Approximate values from a learned model for real and hypothetical materials (not simulated directly):

We ran ML-HSE06+SOC on the junction between CdS1−xTex (x = 0.75) and CdTe, (001) orientation, at the in-plane lattice constant of CdTe (remark: this method failed a lab check) and found that its conduction band discontinuity ΔEc (positive if higher in the second layer) is 0.27 eV.

We ran ML-r2SCAN+rVV10 on Al9Ga3Ge3Os5 in Pmn21 and found that its shear modulus is 103 GPa.

When the interface between amorphous BPO4 and InGaAs2 is calculated with ML-r2SCAN with hybrid band edges (remark: a learned potential made the glass; this method failed a lab check), the conduction band offset (CBO, the insulator relative to the semiconductor) is 5.04 eV.

When the (211) surface of BiThSbO6 in Imm2 is calculated with ML-DFT-r2SCAN, the ionisation energy is 6.28 eV.

We ran ML-r2SCAN+rVV10 on a TiS2 contact to WSSe monolayer (S side down) and found that its unrelaxed W_sep is 0.29 J m⁻².

We ran ML-r2SCAN+rVV10 on a ZrSiSe contact to ZrNCl monolayer and found that its unrelaxed W_sep is 0.23 J m⁻².

We ran ML-DFT-HSE06 on RuAsSb in P21/c and found that its predicted E_gap is 0.74 eV.

When CaKSb in P63/mmc is calculated with ML-DFT-r2SCAN, the shear modulus is 15.5 GPa.

When a (111)-oriented surface of Au3Rb2 in Immm is calculated with ML-DFT-r2SCAN, the work function Φ is 2.46 eV.

We ran ML-r2SCAN+rVV10 on AuLi4Br5 in P-4 and found that its ΔEf is -1.35 eV per atom.

We ran ML-DFT-r2SCAN on NbBaF6 in P-1 and found that its predicted E_gap is 0.73 eV.

When amorphous Sb18S36Si46 is calculated with ML-DFT-r2SCAN (remark: a learned potential made the glass), the εs is 11.0.